Q: What does ML-r2SCAN give for trigonal Li3AlS3 [P3m1, #156]?
A: The electron effective mass mn* (density of states) is 0.84 m_0.

Q: What does ML-r2SCAN give for orthorhombic GeRuPdAu [Pmmm, #47]?
A: The unscreened plasma energy of the conduction electrons is 4.27 eV.

Q: What does ML-r2SCAN give for triclinic CuGa24B7N32 [P1, #1]?
A: The μ0M is 0.025 T.

Task: estimate the ML-r2SCAN+U result for rhombohedral Sr2MnSeO6 [R3, #146].
Answer: electron effective mass along the c axis 0.50 m_0

Q: What does ML-r2SCAN + SOC give for monoclinic SrPSe3F6 [C2/m, #12]?
A: The spin-splitting parameter α of the valence band is 0.0000 eV Å.

Task: estimate the ML-r2SCAN with HSE06 band edges result for F on O's site in SnGe3O8 [Immm] (in the growth that favours it most) (remark: further charges may be stable).
Answer: formation energy in the +1 charge state with the Fermi level at the valence band maximum -2.36 eV

Q: What does ML-r2SCAN give for rhombohedral Mn5Rh4Pt [R-3m, #166]?
A: The spin polarization at the Fermi level is 25 %.

Task: estimate the ML-r2SCAN result for trigonal terbium phosphate (TbPO4) [P3_121, #152].
Answer: largest longitudinal component of the piezoelectric stress tensor in any direction 0.12 C/m²